Machine-learning estimates, not calculations

Calculations on orthorhombic Ag3Sn(100) on orthorhombic ZnSiN2(120) with surrogate r2SCAN+rVV10 (remark: this method failed a lab check: work of separation) yield a work of separation of 1.53 J/m².